Predictions of a model fitted to DFT for known or invented materials (not calculations):

When the (112) Ca₄RhAg surface in C2/c, monoclinic is calculated with ML-r2SCAN, the γ_surf is 0.60 J/m².
When BL LiAsH₂O₂ is calculated with ML-r²SCAN+rVV10 (remark: this method failed a lab check), the work of separation W_sep is 0.193 J/m².